These calculated values have been blurred a little, so none is exact.

As for interstitial Cl at the Si0.75Ge0.25/Si(110) interface (1.19×10¹⁴ per cm²) (remark: the alloy is an ordered stand-in), the interfacial segregation energy relative to bulk Si0.75Ge0.25 with approximate hybrid DFT (HSE06) comes out at about 0.0 eV.
Going by approximate hybrid DFT (HSE06), the dopant segregation energy (interface minus Ge bulk) for Tl in place of Ge at the interface of GaAs on Ge(110) (1.46×10¹⁴ per cm²) should be about -0.1 eV.
Question: For the hydrogen interstitial at the interface between AlAs and the GaAs(001) substrate (1.56×10¹⁴ per cm²) (remark: a nearly equal site gives another shift), what is the interfacial segregation energy relative to bulk GaAs in approximate hybrid DFT (HSE06)? Answer: -0.11 eV.
The approximate DFT (r2SCAN) prediction for the interfacial segregation energy relative to bulk Al0.25Ga0.75N of Mn substituting for Al or Ga at the Al0.25Ga0.75N/GaN(0001) interface (2.85×10¹⁴ per cm²) is 0.0 eV.
For interstitial O at the GaAs/Ge(001) interface (1.55×10¹⁴ per cm²) (remark: a nearly equal site gives another shift), we find the approximate hybrid DFT (HSE06) dopant segregation energy (interface minus Ge bulk) to be about -0.1 eV.
Going by approximate DFT (r2SCAN), the interfacial segregation energy relative to bulk In0.5Ga0.5As for B substituting for Ga or In at the In0.5Ga0.5As/InP(001) interface (0.72×10¹⁴ per cm²) should be about -0.32 eV.
Turning to Sn in place of Al, Ga or In at the interface of In0.5Al0.5P on In0.5Ga0.5P(001) (0.78×10¹⁴ per cm²), the approximate DFT (r2SCAN) interfacial segregation energy relative to bulk In0.5Ga0.5P amounts to -0.02 eV.
The approximate DFT (r2SCAN) number for the interfacial segregation energy relative to bulk InP of Sb substituting for As or P at the In0.5Ga0.5As/InP(001) interface (1.43×10¹⁴ per cm²) is about 0.0 eV.
For the interfacial segregation energy relative to bulk Al0.5Ga0.5As for Si substituting for Al or Ga at the Al0.5Ga0.5As/GaAs(001) interface (0.78×10¹⁴ per cm²), the approximate DFT (r2SCAN) value is about 0.00 eV.
Applied to O in place of As at the interface of In0.5Al0.5As on In0.5Ga0.5As(001) (1.44×10¹⁴ per cm²), approximate DFT (r2SCAN) gives the interfacial segregation energy relative to bulk In0.5Al0.5As as -0.03 eV.
Within approximate DFT (r2SCAN), the interfacial segregation energy relative to bulk AlN for Mg substituting for Al or Ga at the AlN/GaN(0001) interface (2.85×10¹⁴ per cm²) comes to about -0.2 eV.
We report the approximate DFT (r2SCAN) dopant segregation energy (interface minus Si bulk) for substitutional Al on Ge or Si sites at the Si0.5Ge0.5/Si(111) interface (0.65×10¹⁴ per cm²) (remark: the alloy is an ordered stand-in) as -0.3 eV.
For the interfacial segregation energy relative to bulk In0.5Ga0.5As of Bi substituting for As or P at the In0.5Ga0.5As/InP(001) interface (1.43×10¹⁴ per cm²), approximate hybrid DFT (HSE06) yields 0.1 eV.
Here the dopant segregation energy (interface minus Si bulk) for interstitial lithium at the interface of germanium grown on (001)-oriented silicon (0.84×10¹⁴ per cm²) is given by approximate DFT (r2SCAN) as about 0.01 eV.
Question: For interstitial Li at the Si0.5Ge0.5/Si(001) interface (1.69×10¹⁴ per cm²) (remark: the alloy is an ordered stand-in), what is the interfacial segregation energy relative to bulk Si0.5Ge0.5 in approximate hybrid DFT (HSE06)? Answer: -0.04 eV.
